Estimates, from a fitted model

For each compound: ML-estimated bulk modulus K [gigapascals]; ML-estimated ΔH_f [eV/atom]
lithium yttrium chromium oxide LiYCr4O8: 184, -2.7
BaNd2Tm2Bi2Se10: 56, -1.6
lanthanum cobalt sulfide LaCoS3: 77, -1.5
PrSeF: 93, -3.2
strontium lanthanum chromium sulfide SrLaCrS4: 65, -1.9
CoH3: 97, 0.09
Eu0.25Nd0.75O0.96: 116, -3.1
Hf0.9Zr0.1Br3.23: 15.8, -1.6
GeMn6S8: 62, -0.9
Zr2Bi2IrPd intermetallic: 126, -0.74
Eu0.25Sr0.75Te (Fm-3m): 37.5, -2.0
Fe0.95Mn0.045Ni0.0015Mg0.0035CO3: 118, -1.6
magnesium boride MgB12: 200, -0.15
tin bismuth iodide SnBi2I: 32.2, -0.25
iron titanium oxide Fe2Ti3O8: 156, -2.7
europium germanide EuGe6: 64, -0.26
La2ZrSn2O9: 169, -3.1
Ga2HgMo3S10: 63, -0.79
Na6Zn3BiSeCl13: 23.4, -1.6
In4SiC4: 104, 0.40
CeMn2O5: 142, -2.7
Mn2.8Cu0.85Ni0.15 intermetallic: 93, -0.03
palladium copper oxide PdCuO2: 156, -0.74
SrAsSiPd: 75, -0.8